Surrogate-model predictions

Crystal; Functional; Remark; Ideal work of separation (W_sep) [J/m^2]
Pnnm CrB4(101) on P4/nmm CaHCl(001); surrogate r2SCAN+rVV10; this method failed a lab check: work of separation; 0.61
ZrN(100) [Fm-3m] on a TaTe4(100) [P4/mcc] substrate; surrogate r2SCAN+rVV10; -; 1.1